Surrogate-model predictions

[ML-estimated r²SCAN+rVV10] Ir2P(100)/Cr5B3(001) stack: work of separation = 6.76 J/m²
[ML-estimated r²SCAN+rVV10] RbErO2(0001)/MgBr2(0001) stack: work of separation = 0.19 J/m²